Machine-learning estimates, not calculations

surrogate hybrid DFT (HSE06) predicts that the Be-Cu pair (Be_C–Cuᵢ) in cubic diamond (C) has a binding energy (positive if they attract) (Be_C(-1) + Cu_i(+1) → Be_C–Cu_i(0)) of 3.17 eV.

ML-hybrid DFT (HSE06) predicts that the Bi-Co pair (Bi_Si–Coᵢ) in diamond cubic Si has a binding energy (positive if they attract) (Bi_Si(0) + Co_i(0) → Bi_Si–Co_i(0)) of 0.24 eV.

ML-predicted hybrid DFT (HSE06) gives the Nb-vacancy pair (Nb_Ge–V_Ge) in hexagonal GeO₂ (remark: shallow levels aren't counted) a transition level above valence band (-1/-3) of 4.22 eV.

ML-hybrid DFT (HSE06) gives P on Ge's site next to interstitial Li in diamond-cubic Ge [Fd-3m] a binding energy (positive if they attract) (between neutral defects) of 0.02 eV.

ML-estimated DFT (r2SCAN) gives Ti migration by the vacancy mechanism in ZnTe [F-43m] (zinc-blende, on Zn's site, paired with a vacancy of Zn, charge -1) a migration barrier of 1.46 eV.

estimated DFT (r2SCAN) gives interstitial Pd diffusion in rhombohedral AlLaO₃ (neutral charge state) a migration barrier of 1.16 eV.

surrogate DFT (r2SCAN) predicts that interstitial Hf diffusion in bulk 2H-Se₂W (1+ charge state) has a migration barrier of 1.79 eV.

ML-estimated hybrid DFT (HSE06) gives the C-Ni pair (Cᵢ–Niᵢ) in wurtzite AlN [P6₃mc] a binding energy (positive if they attract) (C_i(-1) + Ni_i(0) → C_i–Ni_i(-1)) of 1.38 eV.

ML-estimated hybrid DFT (HSE06) gives interstitial Zr diffusion in zinc-blende InP (1+ charge state) a migration barrier of 1.7 eV.

surrogate hybrid DFT (HSE06) gives P on La's site next to Ta on La's site in hexagonal La2O3 [P-3m1] a binding energy (positive if they attract) (between neutral defects) of 1.29 eV.

ML-hybrid DFT (HSE06) gives the B-Fe pair (B_Zr–Fe_Zr) in monoclinic O₂Zr a binding energy (positive if they attract) (Fermi level at mid-gap) of 0.05 eV.

estimated hybrid DFT (HSE06) predicts that interstitial O diffusion in bulk 2H-MoS₂ (neutral charge state) has a migration barrier of 1.5 eV.